Formula	Symmetry	Case	Functional	Remark	E_f(defect) at E_F = (E_V + E_C)/2 for the most favorable chemical potentials [eV]
Mg3V2O8	Cmce	Si(V)	an ML model of the study of a defect (r2SCAN, against HSE06's band edges)	further charges may be stable	0.85